Surrogate-model predictions

monoclinic HfO2 [P21/c], Ti on Hf's site next to interstitial Cu / ML-estimated HSE06 hybrid DFT (remark: shallow levels aren't counted) / (2+/3+) triple donor level above the valence band: 0.71 eV
4H-SiC [P6₃mc], H interstitial defect adjacent to a Ni interstitial defect (Hᵢ–Niᵢ) / surrogate HSE06 hybrid DFT (remark: shallow levels aren't counted) / (-/+) transition level above the valence band: 1.92 eV